Approximate values from a learned model for possibly hypothetical materials:

Calculations on Rb5Sc3UPtSe10 [P1] with ML-r2SCAN+rVV10 yield an electron effective mass of 14.2 m0.

With ML-r2SCAN+rVV10, we obtain for the lithium lanthanum samarium iodide Li12LaSm3I24 [Cmc2_1] an electron effective mass of 5.6 m0.